hexagonal Mn2YB (P63/mmc, hexagonal) | ML-r2SCAN+rVV10 | predicted band gap Eg 0.00 eV
Fm-3m Ca(110) on Cmce BaB2Se6(001), fit 2 | ML-r2SCAN+rVV10 with HSE06 band edges (remark: this method failed a lab check) | φBn 0.73 eV
amorphous Ge24S76 | ML-HSE (remark: a learned potential made the glass) | predicted band gap Eg excluding band-tail states 3.19 eV
orthorhombic perovskite-type LaInO3(100)/Nb(110) interface | ML-r2SCAN+rVV10 with HSE06 band edges | φBn 0.63 eV
tetragonal TaMn2Ba4SbO11F (I4mm, tetragonal) | ML-r²SCAN | B0 133 GPa
monoclinic Zn2PdMg8 (C2/m, monoclinic) | ML-r²SCAN | unscreened plasma frequency 6.05 eV
Pt(110)/1L-Bi2Te3 junction | ML-r2SCAN+rVV10 | rigid work of separation 2.72 J m-2
trigonal Sn2Nb3ScC2 (P3m1, trigonal), (0001) slab | ML-r²SCAN | surface energy σ 1.72 J m-2